ML-r²SCAN+rVV10 with HSE06 band edges gives Fm-3m KI(100) on Immm CsS(101), fit 3 a valence band offset Ev(KI) − Ev(CsS) of -1.42 eV.
ML-HSE06 predicts that K₃H(NO₃)(PO₄) (P2₁/m) has an estimated bandgap of 5.05 eV.
ML-r²SCAN+rVV10 gives the Al-terminated Ti₂AlC(0001) (211 MAX type)–Mg(0001) interface (remark: this method failed a lab check) a work of separation (WoS) of 1.66 J/m^2.
ML-r2SCAN gives Mg3Ga2N (P4132) a formation energy per atom of -0.38 eV atom⁻¹.
ML-r²SCAN+rVV10 with HSE06 band edges gives KF(100) deposited on CdP₂(100) a valence band offset Ev(KF) − Ev(CdP₂) of -4.45 eV.
ML-r²SCAN+rVV10 gives Rb₂TeCl₆(111)/AlB2-type YSi₂(10-11) (remark: this method failed a lab check) a work of interfacial separation of 0.45 J/m^2.
ML-r²SCAN+U and HSE06 predicts that AgCuF₃ (Pnma) has an electronic part of the relative permittivity (εel) of 2.92.
ML-r²SCAN+rVV10 predicts that Sr₂WO₅ (Pnma) has an estimated bandgap of 3.27 eV.